Estimates, from a fitted model

Columns: ML-estimated lattice constant a [Å]; ML-estimated volume per atom [Å³]; ML-estimated formation enthalpy per atom [eV/atom]; ML-estimated θ_D [K]
Dy0.25Tm0.75Ir2 (space group Fd-3m), 7.92 17.44 -0.74 260
AlAuTeV (space group Fm-3m), 6.53 19.16 -0.30 190
Dy4ScNi (space group F-43m), 11.96 26.5 -0.22 180
H4C6BrClS (space group I41/a), 11.14 14.04 0.04 200
Ba0.72Sr0.28LiF3 (space group Pm-3m), 4.114 12.75 -3.81 410
LaGe1.99Pt2.01 (space group P4/nmm), 4.386 19.09 -0.97 220
HfNi0.4Sn1.6 (space group P63/mmc), 6.066 20.4 -0.48 270
RbAs3Sn4O12 (space group R3c), 9.44 15.81 -1.72 290
HfOsGe (space group P-62m), 6.79 16.32 -0.71 320
Sc4CoP13 (space group P4/mnc), 9.13 16.25 -0.80 540
Na2Zn3As2CO11 (space group P63/m), 8.49 12.26 -1.80 390
K3AlH6 (space group R-3), 8.74 15.40 -0.31 370
Cs2IrBr6 (space group Fm-3m), 10.70 33.5 -1.19 110
V0.5Pd0.5 (space group P63/mmc), 2.833 14.08 -0.21 390
Mo2H4C6S4Cl5 (space group R-3), 12.01 18.03 -0.24 200
Hf4Al7Si5 (space group I4/mmm), 3.933 16.49 -0.50 440
SrCu3Ge4O12 (space group Im-3), 7.34 9.72 -1.79 650
Sr3Ho2Cl2O5 (space group I4/mmm), 4.156 18.18 -3.43 330
FeC4NO10 (space group P6222), 9.76 14.55 -1.15 330
Ba3AlGa3O9 (space group R-3), 8.87 15.84 -2.86 350
TaNb2Si (space group Pm-3n), 4.990 16.76 -0.40 320
Tm3Te (space group P42/n), 7.48 28.0 -0.79 190
LuOF (space group P4/nmm), 3.861 12.68 -4.15 380
Cs3Li3In2F12 (space group Ia-3d), 10.45 16.58 -3.01 250